According to ML-r2SCAN+U+rVV10, monoclinic Mn₃Ga₂F₈ (C2/m) has an electron effective mass of 0.94 m0. At the ML-RPBE level, the (111) surface of Mg4Rh4Pd3Ir6 (Pm-3n) shows an E_ads of OH (RPBE) of -0.22 eV.